# Output of a DFT surrogate for known or invented materials (not calculations)

## MnNi2Er2 (space group No. 71)
ML-DFT-r2SCAN results
C44: 30.9 GPa

## Rb2NaLi4H2N3 (space group P42/m)
ML-DFT-r2SCAN results
polaron mass for electrons: 0.79 m₀

## Pd8P2Te (space group No. 12)
ML-DFT-r2SCAN results
average imaginary part of the interband relative permittivity (800–2500 nm): 37.8

## Ge16HF31 (space group No. 1), T = 300 K
ML-DFT-r2SCAN results
polycrystalline lattice thermal conductivity (100 nm grain size): 0.59 W/mK

## C17H13ClO4Ti (space group No. 4)
ML-r2SCAN + SOC results
r2SCAN gap with SOC: 2.69 eV

## Ga4Pt3La2Sb (space group No. 115)
ML-DFT-r2SCAN results
interband contribution to ε2 at 0.75 eV: 44.6

## Zn0.5625Cd0.4375Se/MgS0.3125Se0.5625Te0.125 heterojunction, pseudomorphic on InP(001)
ML-HSE06 + SOC results
predicted band gap Eg of MgS0.3125Se0.5625Te0.125: 3.17 eV

## CaAl2Si2O8 (space group P-3c1)
ML-DFT-r2SCAN results
m*_DOS,h: 9.4 m₀